Estimates, from a fitted model

For each compound: ML-estimated heat of formation [eV/at.]; ML-estimated polycrystalline bulk modulus [gigapascals]; ML-estimated modulus of rigidity [GPa]; ML-estimated room-temperature thermal conductivity [W/mK]
IrGe3 | -0.11, 129, 54, 9.0
Ho0.2Tb0.8OF | -4.2, 137, 67, 2.87
K3PO4 | -2.5, 38.9, 16.8, 1.57
Sb2Te0.96Se2.04 | -0.25, 39.4, 17.6, 0.86
Cmcm NaClO2F2 | -1.0, 18.0, 9.4, 1.16
CaC7N6O6 | -0.64, 18.2, 9.2, 3.32
Al3Ir5 | -0.68, 272, 116, 27.4
K2GeCl6 | -1.6, 14.6, 7.3, 1.02
Zr2NbAlO8 | -3.5, 201, 88, 2.45
ZrW7 | -0.04, 271, 129, 78
GdZr2F11 | -4.1, 60, 35.4, 2.24
GeBi6Se10 | -0.31, 44.5, 21.1, 0.73
Mg4KO8 | -2.1, 97, 56, 4.51
Gd3.6Al4.4O12 | -3.7, 190, 119, 5.8
KBi | -0.44, 16.6, 8.0, 4.20
NdErReO5 | -3.1, 160, 73, 2.58
tantalum dihydride | -0.16, 185, 68, 38.7
MnAs0.9293Cu0.0387 | -0.30, 46.4, 37.4, 5.6
germanium(II) chloride (P212121) | -0.9, 16.1, 7.9, 1.47
BaGa | -0.44, 27.8, 15.0, 4.11
Ti2Cu0.08Ag0.92 | -0.03, 119, 44.0, 25.6
AlPMo | -0.63, 171, 105, 11.0
Na3B5O9 | -2.6, 40.1, 25.8, 2.92
LaIn | -0.59, 48.7, 20.9, 13.2